{"formula": "β-In0.5Ga1.5O3/β-Al1.5Ga0.5O3 heterojunction, (001) orientation, at the in-plane lattice constant of β-In0.5Ga1.5O3", "xc": "an ML model of a dielectric-dependent hybrid + SOC", "remark": "this method failed a lab check", "electron barrier from β-In0.5Ga1.5O3 into β-Al1.5Ga0.5O3 [eV]": 1.31}
{"formula": "PbSnO3/LaScO3 heterojunction, (001) orientation, at the in-plane lattice constant of AgNbO3", "xc": "an ML model of a dielectric-dependent hybrid + SOC", "remark": "this method failed a lab check", "electron barrier from PbSnO3 into LaScO3 [eV]": 2.60}
{"formula": "Ba0.5Pb0.5HfO3/LaGa0.75In0.25O3 heterojunction, (001) orientation, at the in-plane lattice constant of LaScO3", "xc": "an ML model of a dielectric-dependent hybrid + SOC", "remark": "this method failed a lab check", "electron barrier from Ba0.5Pb0.5HfO3 into LaGa0.75In0.25O3 [eV]": 0.61}
{"formula": "K0.5Ag0.5TaO3/Ba0.5Sr0.5Hf0.25Ti0.75O3 heterojunction, (001) orientation, at the in-plane lattice constant of LaGaO3", "xc": "an ML model of a dielectric-dependent hybrid + SOC", "remark": "this method failed a lab check", "electron barrier from K0.5Ag0.5TaO3 into Ba0.5Sr0.5Hf0.25Ti0.75O3 [eV]": -0.12}
{"formula": "BiSc0.75In0.25O3/Sr0.5Pb0.5SnO3 on PbSnO3(001)", "xc": "an ML model of a dielectric-dependent hybrid + SOC", "remark": "this method failed a lab check", "electron barrier from BiSc0.75In0.25O3 into Sr0.5Pb0.5SnO3 [eV]": -0.54}
{"formula": "Ba0.5Pb0.5ZrO3/Ba0.5Sr0.5Hf0.75Sn0.25O3 heterojunction, (001) orientation, at the in-plane lattice constant of Ba0.5Pb0.5SnO3", "xc": "an ML model of a dielectric-dependent hybrid + SOC", "remark": "this method failed a lab check", "electron barrier from Ba0.5Pb0.5ZrO3 into Ba0.5Sr0.5Hf0.75Sn0.25O3 [eV]": 1.19}
{"formula": "β-Al0.25In0.25Ga1.5O3/β-Al1.5In0.25Ga0.25O3 on β-Al0.25Ga1.75O3(−201)", "xc": "an ML model of a dielectric-dependent hybrid + SOC", "remark": "this method failed a lab check", "electron barrier from β-Al0.25In0.25Ga1.5O3 into β-Al1.5In0.25Ga0.25O3 [eV]": 0.90}
{"formula": "BiScO3/KNbO3 on KNbO3(001)", "xc": "an ML model of a dielectric-dependent hybrid + SOC", "remark": "this method failed a lab check", "electron barrier from BiScO3 into KNbO3 [eV]": -1.28}
{"formula": "LaScO3/Ba0.5Ca0.5Zr0.25Hf0.75O3 heterojunction, (001) orientation, at the in-plane lattice constant of PrScO3", "xc": "an ML model of a dielectric-dependent hybrid + SOC", "remark": "this method failed a lab check", "electron barrier from LaScO3 into Ba0.5Ca0.5Zr0.25Hf0.75O3 [eV]": -0.88}
{"formula": "PbHfO3/LaGaO3 heterojunction, (001) orientation, at the in-plane lattice constant of Ba0.5Ca0.5HfO3", "xc": "an ML model of a dielectric-dependent hybrid + SOC", "remark": "this method failed a lab check", "electron barrier from PbHfO3 into LaGaO3 [eV]": 1.08}
{"formula": "AgNbO3/PbTiO3 heterojunction, (001) orientation, at the in-plane lattice constant of GdScO3", "xc": "an ML model of a dielectric-dependent hybrid + SOC", "remark": "this method failed a lab check", "electron barrier from AgNbO3 into PbTiO3 [eV]": 0.45}
{"formula": "β-Al0.75Ga1.25O3/β-Al0.75In0.25GaO3 heterojunction, (001) orientation, at the in-plane lattice constant of β-In0.25Ga1.75O3", "xc": "an ML model of a dielectric-dependent hybrid + SOC", "remark": "this method failed a lab check", "electron barrier from β-Al0.75Ga1.25O3 into β-Al0.75In0.25GaO3 [eV]": -0.15}